Estimates, from a fitted model

Columns: ML-estimated longitudinal sound velocity [km·s⁻¹]; ML-estimated volume per atom [Å³]; ML-estimated bulk modulus B [GPa]; ML-estimated thermal conductivity [W m⁻¹ K⁻¹]; ML-estimated tensile modulus [GPa]
Hf2MnN: 4.94 14.7 174 13 234
lithium silver fluoride (Li0.92Ag0.08F) (#225): 6.2 9.1 63 3.1 87
silver thallium cesium iodide (AgTl0.4Cs1.6I3): 2.05 43 12.3 0.21 15.4
thulium cadmium tin oxide (Tm2CdSn2O8): 5.7 12.6 172 2.1 190
Rb3AsSe4: 2.42 35 15.4 0.72 15.1
Cs4Zr3Se15: 2.69 32 19.7 0.71 27.4
In2BaGeSe6 (#1): 3.14 28 33.7 0.56 43.8
Tl6SnTe4S9: 2.50 28 21.9 0.46 29.6
Zn0.74Fe0.162Mn0.018Mg0.08Al1.99O4: 8.8 9.6 211 7.8 265
Ba0.42Ni4Sb10.15Sn1.85 (#204): 4.22 23 79 12 109
strontium zinc cadmium antimonide (Sr2Zn0.98Cd0.02Sb2): 3.71 32 40.4 1.1 56
Pbam Ca5P6Sn2: 5.5 24 56 1.9 85
Ta0.81CoSb0.9As0.1 (#216): 4.81 17.4 156 3.5 195
Os-Rh compound Os0.95Rh0.05: 5.7 14.0 397 90 633
Fm-3m Zn0.4Mg1.6Si0.79Sn0.2Sb0.01: 6.4 21 55 3.1 104
MnMgC2O6 (#15): 7.1 10.0 110 4.6 128
potassium zinc copper antimonide (K8Zn14.99Cu3.01Sb28) (#223): 3.46 28 40.6 3.2 48.3
P4/nmm KNaYNbO5: 5.7 14.9 79 1.8 103
La3B5O12 (#230): 6.7 11.4 136 5.3 165
F2: 2.49 15.2 4.01 2.3 8.9
dichromium carbide (Cr2C): 7.2 9.6 242 10 334
SiC1.017B0.0148P0.0001: 12.1 10.3 214 200 428
InCN2: 5.1 14.0 75 7.7 73
copper silver indium telluride (Cu0.1Ag0.9InTe2): 3.21 32 35.8 1.4 39.5
Ga-Fe compound GaFe2 (#227): 5.4 12.5 142 20 166
lutetium nickel cobalt antimonide (LuNi0.5Co0.5Sb): 4.30 19.9 101 3.7 141
ZnCaSi3S8: 4.98 22 39.7 1.1 53
thallium ruthenium selenide (Tl3Ru2Se4): 2.87 24 49.0 1.8 51
Sr0.592Ca0.148Cu0.18Mg0.08Al1.99O4: 7.2 12.7 110 3.2 139
Eu-Ru-Mg compound Eu4RuMg: 2.78 33 28.9 1.0 36.3
SrH2O2: 4.34 12.0 31.8 8 48.4
GaBi0.12As0.88: 4.68 24 72 7.2 101